Estimated by a model fitted to DFT

| formula | space group | case | functional | migration barrier [eV] |
|---|---|---|---|---|
| Ga2O3 | C2/m | Ta diffusing interstitially, β-phase, +4 charge state | ML-predicted r²SCAN | 1.43 |
| Y2O3 | Ia-3 | vacancy-mediated Mn diffusion on the Y sublattice, bixbyite, +1 charge state | ML-predicted HSE | 2.91 |